Machine-learning estimates for possibly hypothetical materials (not simulated directly).

1. ZrZnGa (R-3): ML-DFT (r2SCAN) (remark: without LO-TO splitting) top zone-centre optical mode 256 cm⁻¹
2. Ca18OsO19 (R-3): ML-DFT (r2SCAN) (remark: without LO-TO splitting) top zone-centre optical mode 529 cm⁻¹
3. NbNiOs (Cmcm): ML-DFT (r2SCAN) (remark: without LO-TO splitting) top zone-centre optical mode 248 cm⁻¹
4. gallium antimonate (GaSbO4) (I41md): ML-DFT (r2SCAN) (remark: without LO-TO splitting) top zone-centre optical mode 804 cm⁻¹
5. TlScMn3Ti4O16 (P1): ML-r2SCANh (remark: without LO-TO splitting) top zone-centre optical mode 797 cm⁻¹
6. ZnSn4O5 (P4/n): ML-HSEsol (remark: without LO-TO splitting) top zone-centre optical mode 624 cm⁻¹
7. ScMgCF (P63mc): ML-DFT (r2SCAN) (remark: without LO-TO splitting) top zone-centre optical mode 655 cm⁻¹
8. Ag2H6C4N9O4F3 (P-1): ML-r2SCAN+rVV10 (remark: without LO-TO splitting) top zone-centre optical mode 3312 cm⁻¹